Approximate values from a learned model for possibly hypothetical materials (not simulated directly):

ML-r²SCAN gives the neutral point defect V_Sb in GaSb in P6_3mc (Sb-rich) a formation energy of 2.98 eV.
ML-r²SCAN predicts that the neutral point defect V_N in W5Zr25N29 in P4/m (N-rich) has a formation energy of 0.61 eV.
ML-r²SCAN predicts that the neutral point defect V_Ga in GaMg2AgTe4 in I-42m (Ga-rich) has a formation energy of 3.52 eV.
ML-r²SCAN predicts that the neutral point defect V_C in YTi3C4 in Cmmm (C-rich) has a formation energy of -0.26 eV.
ML-r²SCAN predicts that the neutral point defect V_Cu in Rh3PdCu4Ti4 in P-1 (Cu-rich) has a formation energy of 1.25 eV.
ML-r²SCAN gives the neutral point defect V_Bi in Mo2Al2BiSmO12 in P-3 (Bi-rich) a formation energy of 6.73 eV.
ML-r2SCAN+rVV10 gives the neutral point defect V_Zn in Zn3GeI6F2 in I4_1/a (Zn-rich) a formation energy of 2.57 eV.
ML-r²SCAN gives the neutral point defect V_O in Hf2GaO4 in Cm (O-rich) a formation energy of 6.05 eV.